Crystal; Method; n-type SBH [eV]
rutile-structured TiO2 (110)/Sb (0001) interface; ML-r²SCAN+rVV10 with HSE06 band edges; 0.6
Y2O3 (110)/Sn (100) interface; ML-r²SCAN+rVV10 with HSE06 band edges; 2.1
Pd(111) on SnO2(110) (rutile structure); ML-r²SCAN+rVV10 with HSE06 band edges; 0.2
tetragonal zirconia-structured HfO2 (001)/Re (0001) interface; ML-r²SCAN+rVV10 with HSE06 band edges; 2.0
baddeleyite-structured ZrO2 (111)/CoAl (110) interface; ML-r²SCAN+rVV10 with HSE06 band edges; 1.3
NaTaO3 (010)/Al (111) interface; ML-r²SCAN+rVV10 with HSE06 band edges; 0.0
Na2O (111)/Pt (001) interface; ML-r²SCAN+rVV10 with HSE06 band edges; 2.6
LaAlO3 (10−10)/Be (0001) interface; ML-r²SCAN+rVV10 with HSE06 band edges; 2.0
LaAlO3 (10−10)/Ir (001) interface; ML-r²SCAN+rVV10 with HSE06 band edges; 2.6
RuAl(110) on InTaO4(010) (wolframite structure); ML-r²SCAN+rVV10 with HSE06 band edges; 1.6
Cr(110) on BaO(110) (rock salt structure); ML-r²SCAN+rVV10 with HSE06 band edges; -0.1
Ga(010) on LiF(001) (rock salt structure); ML-r²SCAN+rVV10 with HSE06 band edges; 6.4
NaTaO3 (120)/CuPd (110) interface; ML-r²SCAN+rVV10 with HSE06 band edges; 0.5
SrO-terminated SrTiO3 (001)/CuZn (110) interface; ML-r²SCAN+rVV10 with HSE06 band edges; 1.1
La2O3 (0001)/Re (0001) interface; ML-r²SCAN+rVV10 with HSE06 band edges; 1.9
LiTaO3 (10−10)/AgMg (110) interface; ML-r²SCAN+rVV10 with HSE06 band edges; 0.7
Hf-terminated SrHfO3 (101)/CuZn (110) interface; ML-r²SCAN+rVV10 with HSE06 band edges; 2.7
CuAu(101) on Sr2TiO4(001) (K2NiF4 structure); ML-r²SCAN+rVV10 with HSE06 band edges; 1.2
W(110) on MgF2(101) (rutile structure); ML-r²SCAN+rVV10 with HSE06 band edges; 3.1
CaTiO3 (001)/Au (001) interface; ML-r²SCAN+rVV10 with HSE06 band edges; 0.8
BaO-terminated BaSnO3 (001)/Os (0001) interface; ML-r²SCAN+rVV10 with HSE06 band edges; -0.1
Sc2O3 (110)/TiN (001) interface; ML-r²SCAN+rVV10 with HSE06 band edges; 1.5
MgCO3 (10−14)/CuZn (110) interface; ML-r²SCAN+rVV10 with HSE06 band edges; 2.9
SnO2 (110)/Ni (111) interface; ML-r²SCAN+rVV10 with HSE06 band edges; -0.1
LiF (001)/TiAl (101) interface; ML-r²SCAN+rVV10 with HSE06 band edges; 5.2
ZrSiO4 (100)/V (110) interface; ML-r²SCAN+rVV10 with HSE06 band edges; 1.8
Ta2O5 (110)/Fe (110) interface; ML-r²SCAN+rVV10 with HSE06 band edges; 1.3
Pb(111) on LiAlO2(100) (γ-LiAlO2 structure); ML-r²SCAN+rVV10 with HSE06 band edges; 2.3
LaOBr (001)/Ir (001) interface; ML-r²SCAN+rVV10 with HSE06 band edges; 1.9
CuAu(101) on GaN(11−20) (wurtzite structure); ML-r²SCAN+rVV10 with HSE06 band edges; 1.5
Li3PO4 (110)/Zr (0001) interface; ML-r²SCAN+rVV10 with HSE06 band edges; 3.4
Sc2O3 (110)/Ag (111) interface; ML-r²SCAN+rVV10 with HSE06 band edges; 2.6